These calculated values have been blurred a little, so none is exact

approximate HSE06 predicts that Zr on the Si sublattice directly beside B at a site normally held by Si in α-quartz SiO2 has a binding energy, neutral complex from neutral partners of 0.15 eV.
approximate HSE06 predicts that a nearest-neighbor pair of N at an O site and substitutional F on the O sublattice in β-Ga2O3 has a complex binding energy, F_O(+1) + N_O(+1) → F_O–N_O(+2) of 0.07 eV.
approximate hybrid DFT (HSE06) predicts that the complex formed by the H interstitial and a vanadium atom occupying a Si lattice site in 4H-SiC [P6<sub>3</sub>mc] has a binding energy (positive if bound) for vanadium<sub>Si</sub>[1-] + H<sub>i</sub>[1-] -> (vanadium<sub>Si</sub>-H<sub>i</sub>)[2-] of 0.34 eV.
approximate HSE06 predicts that the Ga_Zr-Nb_Zr pair in monoclinic ZrO2 (remark: the host may rearrange around Ga_Zr–Nb_Zr(+2); the host may rearrange around Ga_Zr(+1)) has a pair binding energy at total charge +2 of 0.48 eV.